Surrogate-model predictions

formula; method; remark; result
film of WB2(0001) (P6_3/mmc) on HfO2(010) (Pbca); estimated r2SCAN+rVV10; this method failed a lab check: work of separation; work per unit area to separate the interface into two free surfaces 2.6 J m-2
Cu3Au(111)/fluorite-type PbF2(111) stack; estimated r2SCAN+rVV10; this method failed a lab check: a work of adhesion's change between two substrates; reversible work per unit area to separate the interface into two free surfaces 0.78 J m-2
film of SrTe(100) (Fm-3m) on GaN(10-10) (P6_3mc); estimated r2SCAN+rVV10; -; work per unit area to separate the interface into two free surfaces 0.73 J m-2
P63/mmc Ru(0001) on P21/c Co2Al9(001); estimated r2SCAN+rVV10; -; work per unit area to separate the interface into two free surfaces 4.67 J m-2
film of AgScO2(0001) (R-3m) on Rb2Se(111) (Fm-3m); estimated r2SCAN+rVV10; -; work per unit area to separate the interface into two free surfaces 1.48 J m-2
film of Ti2GaN(0001) (P6_3/mmc) on CoSn2(101) (I4/mcm); estimated r2SCAN+rVV10; -; work per unit area to separate the interface into two free surfaces 3.71 J m-2
film of La2O3(110) (Ia-3) on Rb2Se(110) (Fm-3m); estimated r2SCAN+rVV10; -; work per unit area to separate the interface into two free surfaces 0.76 J m-2
P-3m1 Li2CeP2(0001) on P2/c ScNbO4(010); estimated r2SCAN+rVV10; -; work per unit area to separate the interface into two free surfaces 0.67 J m-2